Values estimated by a neural network for materials that may not exist (not first-principles results).

ML-r²SCAN+rVV10 run on 2L-NbRhTe4 (remark: this method failed a lab check) finished: work of separation = 0.367 J/m²
ML-r²SCAN+rVV10 run on amorphous B oxynitride with 50% N (remark: a learned potential made the glass) finished: density = 2.10 g/cm³
an ML model of the study of a defect (r²SCAN+rVV10, against HSE06's band edges) run on Cd7 Te8 Zn1 (F-43m), interstitial Ti (Ti_i) (remark: further charges may be stable) finished: defect's formation energy in mid-gap, under the growth that favours it = 1.77 eV
ML-r²SCAN+rVV10 run on Na1 S3 (P2_1/c), (10-2) facet finished: ionization energy = 4.91 eV
ML-r²SCAN run on Au9 Ba6 Ge3 Si2 Sr20 (Pmm2) finished: formation energy = -0.58 eV per atom
ML-r²SCAN+rVV10 with HSE06 band edges run on In2 Te3 (I4_1md), Sn substituting for In (Sn_In), in the growth that favours it most (remark: further charges may be stable) finished: formation energy with Fermi level in mid gap = 0.76 eV
ML-r²SCAN run on Al3 Mg2 Mn1 (Cmcm), neutral vacant Mn site (Va_Mn), Mn-rich finished: formation energy = 1.59 eV
ML-r²SCAN run on LaInSn2 (P4/mmm) finished: estimated band gap = 0.00 eV
ML-r²SCAN run on As3 Hf5 (P6_3/mcm), (10-11) facet finished: work function = 3.63 eV
ML-HSE06 run on H4 Na2 Pd1 (P4/mmm), Al substituting for H (Al_H) (remark: further charges may be stable) finished: transition level above valence band (0/-1) = 2.85 eV
ML-r²SCAN run on ScMgIrPd (P4mm), neutral Mg vacancy, Mg-rich finished: formation energy = 2.49 eV
ML-r²SCAN run on As7 Ga8 Sb1 (F-43m) finished: electronic permittivity = 12.4
ML-r²SCAN run on BaAlAsTe (R3m) finished: estimated band gap = 0.74 eV
ML-r²SCAN+U run on Bi1 Co1 Ni2 O6 (P1) finished: shear modulus = 77 GPa
ML-r²SCAN run on interface between W3Cr and a-ZrO2 (remark: a learned potential made the glass) finished: unrelaxed work of separation = 3.16 J/m²
ML-r²SCAN+rVV10 run on H3 Hf24 P8 Ta3 (Pmm2) finished: estimated band gap = 0.00 eV
ML-r²SCAN run on La (Fm-3m), dilute S solute finished: heat of solution from its element = -2.82 eV
ML-HSE06 run on Al12 In7 Mn1 Ni16 (Fm-3m) finished: estimated band gap = 0.00 eV
ML-GGA-PBEsol run on B4 Hf16 Si12 Ti9 (P6_3/mmc) finished: shear modulus = 106 GPa
ML-r²SCAN with hybrid band edges run on a-Hf0.8Tm0.2O1.63N0.18 deposited on GaN (remark: a learned potential made the glass; this method failed a lab check; 4f levels left out) finished: electron barrier = 1.58 eV
ML-r²SCAN run on Na3OF (Pm-3m) finished: hole mass = 3.3 m_e
ML-r²SCAN run on Be(BH4)2 (P-1), at 300 K finished: isotopically pure lattice thermal conductivity = 2.79 W/(m K)
ML-r²SCAN run on Mo1 N1 Th1 (P4/nmm), (001) facet finished: adsorption energy of H by r2SCAN = -0.11 eV
ML-r²SCAN run on Al1 C1 Nb1 Ti1 (P4mm) finished: phonon-limited resistivity at 300 K = 25.2 μΩ cm
ML-r²SCAN+D3 run on amorphous As9Ge17Te4Se70 (remark: a learned potential made the glass) finished: estimated gap without tail states = 1.71 eV
ML-HSE06+D3 run on Cr1 Hg1 Sb1 Te4 (Pnma) finished: estimated band gap = 0.43 eV
ML-r²SCAN+rVV10 with HSE06 band edges run on P2/c InTaO4(010) on P42/mnm NiF2(110) finished: valence offset (film less substrate) = 0.23 eV
ML-r²SCAN+rVV10 run on TiAl(101) on PdCoO2(01−12) (delafossite structure) (remark: this method failed a lab check) finished: work of separation = 3.71 J/m²
ML-r²SCAN run on ScPd3–InGaAs2(001) interface finished: interface energy = 0.45 J/m²
ML-GGA-PBEsol run on AlTiO2As (Cc) finished: bulk modulus = 124 GPa
ML-r²SCAN on a learned potential's paths run on LaPtAl4 (Cmcm), La migration by the vacancy mechanism, path: the easiest finished: migration barrier = 2.42 eV
ML-r²SCAN+rVV10 with HSE06 band edges run on Ni(100)/monolayer PdSe2 (remark: this method failed a lab check) finished: electron barrier = 1.03 eV